NiGeO3 in C2/c | ML-HSE06 | estimated Eg: 3.63 eV
PtTe2 monolayer/Au(110) interface | ML-r2SCAN+rVV10 | work per unit area to rigidly separate the interface: 1.11 J m⁻²
SrLaZnRuO6 in I-4 | ML-r²SCAN | static k value: 28.1
Y2Ir3Al5 in Cmc21 | ML-r²SCAN | Drude plasma energy ħΩ_p: 3.20 eV
CoMnS4 in P2/m | ML-r2SCAN+rVV10 | estimated Eg: 0.00 eV
AlAs0.625P0.375/In0.25Al0.75As on InP(001) | ML-HSE06 + SOC (remark: this method failed a lab check) | VBO (AlAs0.625P0.375 − In0.25Al0.75As): -0.12 eV
BaGe2Ag3 in Cmcm, (110) slab | ML-r²SCAN | E_ads of H2O (r2SCAN): -0.61 eV
VOI in P21/m, (10-2) slab | ML-r2SCAN+rVV10 | specific surface energy: 0.21 J m⁻²